# Predictions of a model fitted to DFT (not first-principles results)

ML-DFT (r2SCAN) run on amorphous Ge70Mo23Bi7 oxide (remark: a learned potential made the glass) finished: dielectric constant κ (static) = 7.42
ML-r²SCANh run on Bi2Sn3O9 in P3c1 finished: clamped-ion dielectric permittivity ε(∞) = 4.49